# Machine-learning estimates for known or invented materials

crystal	symmetry	case	functional	remark	result
CaNdAsSe	R3m	at 300 K	ML-r²SCAN+rVV10	-	isotope-pure lattice thermal conductivity (LTC) 8.4 W/(m·K)
Sc2Rh4ZnSi3	P-4m2	-	ML-r2SCAN meta-GGA	-	shear modulus 37.8 GPa
Ni2MgCe	No. 62	-	ML-r2SCAN meta-GGA	-	K_0 78 GPa
Mg4ON2	R3m	(0001) surface	ML-r²SCAN+rVV10	-	valence band maximum below the vacuum level 4.06 eV
Cd0.25Mg0.75S0.4375Se0.5625/Al0.4375Ga0.5625As0.3125Sb0.6875 on ZnSe0.375Te0.625(110)	-	-	ML-HSE06 + spin-orbit coupling	this method failed a lab check	conduction band offset ΔE_c (positive if lower in the first layer) 0.37 eV
cubic Cs2PbCl6 (111)/orthorhombic SrSnO3 (010) stack	-	-	ML-r²SCAN+rVV10 with HSE06 band edges	-	valence band offset ΔE_v (positive if lower in the substrate) -1.04 eV
Nb2AgSe4	No. 63	-	ML-r2SCAN meta-GGA	-	formation energy per atom -0.78 eV/atom
HfLu5C4	C2/m	(100) surface	an ML model of the study of adsorption in HSE06+D4 (starting from r²SCAN's structures)	-	adsorption energy ΔE_H calculated with HSE06+D4 -1.34 eV
LaGa0.75Sc0.25O3/NaSbO3 on LaAlO3(001)	-	-	an ML model of a dielectric-dependent hybrid + spin-orbit coupling	this method failed a lab check	valence band offset ΔE_v (positive if lower in the second layer) 1.00 eV
Ta2FeCuBi2O12	P42nm	-	ML-HSE06 hybrid DFT	-	estimated band gap E_g 1.01 eV
Y-Si-O-N glass (cation ratio Y:Si = 80:20, N/(N+O) = 0.26)	-	-	ML-r²SCAN+rVV10	a learned potential made the glass	E_form -3.14 eV/atom
PtGdSe2	No. 166	-	ML-HSE06 hybrid DFT	-	formation energy per atom -1.25 eV/atom
In0.375Ga0.625As0.5625Sb0.4375/In0.3125Al0.6875As0.625P0.375 on InP(001)	-	-	ML-HSE06 + spin-orbit coupling	this method failed a lab check	valence band offset ΔE_v (positive if lower in the second layer) 0.86 eV
Fe (100)/InSe monolayer contact	-	-	ML-r²SCAN+rVV10	-	work per unit area to rigidly separate the interface 3.26 J m⁻²
LuAuCl4	No. 112	(310)-oriented surface	ML-r²SCAN+rVV10	-	valence band maximum below the vacuum level 6.65 eV
SrSn0.25Ti0.75O3/La0.5Bi0.5Al0.25Sc0.75O3 interface, strained to SrTiO3 (001)	-	-	an ML model of a dielectric-dependent hybrid + spin-orbit coupling	this method failed a lab check	conduction band offset ΔE_c (positive if lower in the first layer) 0.77 eV